Note: every value here is a machine-learned estimate of the named method's result; none was calculated or measured. Some random noise has been added.

For the interface between Sn(100) and matlockite-type LaOBr(001) containing Al at an areal density of 2.9 nm^-2 (remark: this method failed a lab check: a work of adhesion's change between two substrates), the interfacial work of separation expected from estimated r2SCAN+rVV10 is about 0.4 J/m².
The estimated HSE06 value of the neutral-pair binding energy (positive when the pair is more stable than its separate neutral parts) for the Cl_i defect and Pt at an interstitial site in adjacent positions in the wurtzite GaN lattice is about 2.65 eV.
The complex binding energy (sum of the two neutral formation energies minus that of the neutral pair) obtained with estimated HSE06 for a complex of one Sn atom in place of a host Si atom and the C-on-O substitution at nearest-neighbour separation in α-quartz SiO2 is 0.7 eV.
The pair binding energy (neutral charge states, negative if unbound) that estimated HSE06 assigns to the N_i defect taken up by a vacancy on the Be sublattice in wurtzite BeO is 5.9 eV.
Checked the estimated HSE06 neutral-pair binding energy (positive when the pair is more stable than its separate neutral parts) for P occupying one Al site immediately neighbouring the Cr-on-Al substitution in α-Al2O3 and got 1.26 eV.
Evaluating the interfacial work of separation (both surfaces relaxed, impurity retained by the one that binds it more strongly) for Rh(111) bonded to rock salt-type LiF(001) with 1.0e15 B atoms per square centimetre in between (remark: this method failed a lab check: a work of adhesion's change between two substrates) with estimated r2SCAN+rVV10 gives about 0.29 J/m2.
The interface segregation energy (lowest-energy interface site minus semiconductor bulk site) obtained with estimated r2SCAN for an extra Zr atom between lattice sites at an interface site in the amorphous Dy2O3/SiGe(001) stack (remark: an idealized interface; a learned potential made the glass) is -5.9 eV.
Question: For a cluster of one Al and three S substituted next to a vacancy in silicon, what is the total binding energy (energy released on assembling the neutral cluster from isolated neutral defects) in estimated HSE06? Answer: about 8.93 eV.
[estimated r2SCAN+rVV10] The separation energy per unit area (after relaxation, impurity kept on the side that minimizes the energy) for In2O3(110) (bixbyite structure) covered first with a sheet density of 6.9e14 Cr atoms per cm² and then with Ni(001) (remark: this method failed a lab check: a work of adhesion's change between two substrates) is about 3.32 J/m².
The minimum segregation energy (interface minus semiconductor interior, at the most favourable site) that estimated r2SCAN assigns to Mg on the Ge sublattice placed at the Ga (α-gallium)-on-Ge(001) interface (remark: an idealized interface) is about -1.3 eV.
For Ag occupying one Cd site next to Cl at an interstitial site in CdTe (F-43m), estimated HSE06 gives the pairing energy (isolated neutral defects minus neutral pair, positive if bound) as 0.7 eV.
What does estimated r2SCAN+rVV10 give for the relaxed film-substrate work of separation of the Ga(010)/rutile-type MgF2(100) stack with 7.1e14 Mg atoms per square centimetre between the layers (remark: this method failed a lab check: a work of adhesion's change between two substrates)? about 0.9 J/m².
Question: For the Na/SiGe(110) heterointerface hosting the N-on-Si substitution (remark: an idealized interface), what is the dopant segregation energy in estimated r2SCAN? Answer: -2.06 eV.
The relaxed film-substrate work of separation obtained with estimated r2SCAN+rVV10 for rock salt-type TiC(001) coated with Pt3Sn(111), with an amount of B equivalent to 0.20 ML at the boundary (remark: this method has passed no lab check, and failed one on pairs that react) is 2.84 J/m2.
